Predictions of a model fitted to DFT for possibly hypothetical materials (not first-principles results).

Cr2 Cs3 K1 O8 (P-3m1), (01-11)-oriented surface, from the bulk band edges | ML-HSE | E_vac − E_VBM: 6.33 eV
O6 Sn1 Te2 (P2_1/c), O_Te + Te_O antisite pair, charge: 0 | ML-r²SCAN | formation energy of a pair of neighbouring anti-site defects: 7.17 eV
Ti (Im-3m), silver dissolved at low concentration | ML-r²SCAN | enthalpy of solution from the pure element: 0.20 eV
As1 Ge1 (C2/m), vacancy on the arsenic sublattice (V_As) | ML-r²SCAN+rVV10 with HSE06 band edges (remark: further charges may be stable) | trap level E_t − E_v (0/-1): 0.15 eV